Machine-learning estimates, not calculations

At the estimated HSE06 level, the O vacancy next to Cu on the Hf sublattice in monoclinic HfO2 shows a binding energy in the neutral charge state of 6.97 eV.

At the surrogate HSE06 level, a complex of lanthanum on the silicon site and a Li_Si substitution in β-Si3N4 (P63/m) shows a binding energy with the Fermi level at the conduction band's bottom of -1.22 eV.

At the ML-predicted HSE06 level, the Ca_Zr substitutional defect in the first coordination shell of a single K atom replacing Zr in baddeleyite (ZrO2) shows a binding energy (positive if they attract) (between neutral defects) of 1.45 eV.

According to ML-estimated HSE06, Fe replacing a Ga atom paired with Zr replacing a Ga atom in wurtzite GaN (P63mc) has a binding energy of the pair in charge state 0 of 0.71 eV.

According to surrogate HSE06, a Mo vacancy next to a Co_i interstitial in 2H-MoS2 (P63/mmc) has a binding energy for v_Mo(-3) + Co_i(0) → v_Mo–Co_i(-3) of 2 eV.

At the surrogate HSE06 level, a nearest-neighbor pair of an As vacancy and As replacing a Ga atom in zinc-blende GaAs shows a binding energy when E_F lies at mid-gap of 1.49 eV.

According to ML-estimated HSE06, the Si_Ge-Cr_i complex in germanium has a binding energy of the complex formed via Si_Ge(0) + Cr_i(+2) → Si_Ge–Cr_i(+2) of 0.02 eV.

According to ML-predicted HSE06, a nearest-neighbor pair of Sn in place of one C atom and Ge replacing a Si atom in 4H-SiC has a binding energy of the pair in charge state +1 of -0.07 eV.

At the estimated HSE06 level, B on Ge's site next to interstitial Si in zinc-blende SiGe (F-43m) (an ordered alloy) shows a charge-neutral pair binding energy of 1.41 eV.

According to ML-HSE06, the nearest-neighbour pair of the La-on-Ga substitution and a single F interstitial in crystalline InGaZnO4, with Ga and Zn ordered in rows has a binding energy (positive if they attract) (La_Ga(+1) + F_i(+1) → La_Ga–F_i(+2)) of 0.67 eV.

According to ML-estimated HSE06, a complex of carbon in place of one oxygen atom and a C_i interstitial in β-Ga2O3 has a binding energy associated with C_O(+4) + C_i(+2) → C_O–C_i(+6) of -1.7 eV.

According to estimated HSE06, a single Y vacancy as a nearest neighbour of La on the Y sublattice in cubic Y2O3 (Ia-3) has a charge-neutral pair binding energy of 0.35 eV.

At the ML-estimated HSE06 level, a Hf atom occupying a Cu site next to Hf replacing a Cu atom in Cu2O (Pn-3m) shows a pair binding energy at total charge +2 of -0.19 eV.

At the estimated HSE06 level, the first-neighbour pair formed by substitutional S on the O site and the O interstitial in hexagonal La2O3 shows an energy lowering upon pairing, S_O(+6) + O_i(0) → S_O–O_i(+6) of 2.28 eV.

According to ML-estimated HSE06, the Ta_Hf-Na_i pair in Hf0.5Zr0.5O2 in hafnia's polar orthorhombic form, with Hf and Zr in alternate (001) planes has a binding energy (positive if they attract) (Ta_Hf(0) + Na_i(+1) → Ta_Hf–Na_i(+1)) of 0.18 eV.

According to ML-predicted HSE06, substitutional Na on the Ge site as a nearest neighbour of Si occupying one Ge site in alpha-quartz GeO2 (P3121) has a binding energy (positive if they attract) (Na_Ge(-2) + Si_Ge(0) → Na_Ge–Si_Ge(-2)) of 0.41 eV.